# Approximate values from a learned model for known or invented materials

ML-r2SCAN predicts that largely disordered Tc3Nb on amorphous Al2O3 (remark: a learned potential made the glass; this method failed a lab check) has an EWF of 4.27 eV.
ML-r²SCAN+rVV10 gives CaIBr (space group P21/m) an effective mass of electrons of 0.84 m_0.